At the ML-r²SCAN level, Ni2Ga3 on β-Ga2O3(001) shows an interface energy of 1.53 J/m².
According to ML-r²SCAN, Cu$_{3}$Se$_{2}$/InAlAs$_{2}$(110) has an interface energy of 0.28 J/m².